non-crystalline 39.9Al2O3·54.5SrO·5.6GeO2 was studied in ML-r2SCAN+rVV10 (remark: a learned potential made the glass), where its elastic modulus equals 82 GPa.
Within ML-HSE06 hybrid DFT, monoclinic Na2NiThO6 (sodium nickel thorium oxide) in P21/c, #14 is found to have a predicted energy gap of 1.85 eV.
tetragonal Ti2Sr2Si2OF2 in I4/mmm, #139 was studied in ML-r2SCAN meta-GGA, where its orientation-averaged linear expansion coefficient α(300 K) equals 11.9 ×10⁻⁶ K⁻¹.
non-crystalline 55.6ZrO2·33.3SiO2·11.1Al2O3 was studied in ML-r2SCAN meta-GGA (remark: a learned potential made the glass), where its low-frequency dielectric constant equals 12.8.
orthorhombic PbNiSe2O6 in Cmc21, #36 (T = 300 K) was studied in ML-r2SCAN+U, where its isotopically pure κ_ph equals 1.17 W/(m K).
Within ML-r2SCAN meta-GGA, tetragonal Fe-Rh-Ga compound FeRh3Ga4 in P4/mmm, #123 is found to have a plasma frequency ω_p of 3.56 eV.
The Bi self-interstitial in mullite-type Al4Bi2O9 (in the growth regime where the defect forms most readily) was studied in ML-r2SCAN with HSE06 band edges (remark: further charges may be stable), where its defect formation energy with E_F halfway between the VBM and CBM equals 4.39 eV.
Within ML-HSE06 with spin–orbit coupling, the indium arsenide/InAs0.0625P0.4375Sb0.5 heterojunction (substrate: GaSb(001)) (remark: this method failed a lab check) is found to have a conduction band offset (InAs0.0625P0.4375Sb0.5 relative to InAs) of 0.48 eV.
Within ML-r2SCAN with HSE06's shift, non-crystalline Ti0.64Al0.36O1.087N0.488 (remark: a learned potential made the glass; this method failed a lab check) is found to have a predicted Tauc optical gap of 3.33 eV.
Within ML-r2SCAN+rVV10 with HSE06 band edges, Al substituting for Sn in monoclinic SnMgTl2Te3S in Cm, #8 (remark: further charges may be stable) is found to have a trap level E_t − E_v (0/-1) of 0.02 eV.
Within ML-DD-RSH-CAM, a missing O atom in cubic ZnFe2O4 (zinc iron oxide) in Fd-3m, #227 (remark: further charges may be stable) is found to have a trap level E_t − E_v (+1/0) of 2.93 eV.
monoclinic BeK2SiS4 in P2/c, #13 was studied in ML-r2SCAN meta-GGA, where its bulk modulus K equals 25.3 GPa.
Sb substituting for Te in orthorhombic NaLiTe (sodium lithium telluride) in Pnma, #62 was studied in an ML model of the study of a defect (r2SCAN+rVV10, against HSE06's band edges) (remark: further charges may be stable), where its defect formation energy at mid-gap under the most favorable growth conditions equals 0.40 eV.
Within ML-r2SCAN+rVV10, non-crystalline 23.5In2O3·39.5HfO2·37SnO2 (remark: a learned potential made the glass) is found to have a dens. of 7.62 g/cc.
hexagonal SnNb4C2P in P-6m2, #187 was studied in ML-r2SCAN meta-GGA, where its bulk modulus K equals 195 GPa.
Within ML-r2SCAN+U, monoclinic Ba7PbW16O48 (barium lead tungsten oxide) in C2/m, #12 is found to have a bulk modulus K of 88 GPa.
Within ML-r2SCAN with HSE06 band edges, YIn3 on ZnSe(001) (remark: this method failed a lab check) is found to have a barrier height Φ_Bn of 0.47 eV.
Within an ML model of a learned potential, amorphous As66Ta26Mg8 oxynitride with 35% N is found to have a dens. of 5.24 g/cc.
Within ML-r2SCAN and r2SCAN+rVV10, triclinic CuC4N10H10Br2 in P-1, #2 is found to have a static dielectric constant ε_0 of 4.97.
monoclinic K2PtC4P4Cl2 in Cc, #9 was studied in ML-r2SCAN meta-GGA, where its m_h* equals 1.74 m0.
Within ML-r2SCAN meta-GGA, a (10-14)-oriented surface of rhombohedral LaAlO3 (lanthanum aluminum oxide) in R-3c, #167 is found to have an ionization energy of 6.52 eV.
Within ML-r2SCAN+rVV10 with HSE06 band edges, a cadmium(10-10) contact to tin selenide monolayer (remark: this method failed a lab check) is found to have a barrier height Φ_Bn of 0.65 eV.
A (001)-oriented surface of orthorhombic ordered PrMg0.75Zn0.25 in Pmm2, #25 was studied in ML-r2SCAN meta-GGA, where its r²SCAN ΔE_ads(F) equals -2.91 eV.
Within ML-HSE06 with spin–orbit coupling, In0.6875Al0.0625Ga0.25As0.6875P0.3125/In0.875Al0.125P on InP(001) (remark: this method failed a lab check) is found to have a valence band offset (In0.6875Al0.0625Ga0.25As0.6875P0.3125 relative to In0.875Al0.125P) of 0.34 eV.